Formula, Space group, System, Method, Result
Y2Ru2Ga, Immm, (001) facet, ML-RPBE, ΔE_OH* (RPBE) -1.78 eV
Ga5Bi8, C2/m, (110) facet, ML-RPBE, H adsorption energy (RPBE) 0.41 eV